Estimates, from a fitted model

# ML-estimated highest optical phonon frequency [THz]; ML-estimated thermal conductivity κ [W/(m K)]; ML-estimated enthalpy of formation ΔH_f [eV/atom]
B4Ga3Se12Tb is 24.2, 1.28, -0.69
I3N (#148) is 23.8, 1.11, 0.35
NdCsSe2 is 5.05, 1.60, -1.99
Zr2MnCu0.4Ni0.6O6 is 21.0, 2.72, -2.87
NIrSe4 is 20.5, 4.80, -0.05
Ni2Mn3Te6 (#163) is 6.58, 5.4, -0.38
Ba4TiIr3O12 is 21.7, 1.51, -2.26
Zn0.25Mn0.75V4Se8 is 9.85, 1.81, -0.86